Rough figures, taken from calculations and perturbed at random

| Formula | Symmetry | System | Theory | Binding energy (positive if they attract) (Ti_Hf(0) + Y_Hf(-1) → Ti_Hf–Y_Hf(-1)) [eV] |
|---|---|---|---|---|
| monoclinic HfO2 | P21/c | Ti on Hf's site next to Y on Hf's site | approximate HSE06 | 0.45 |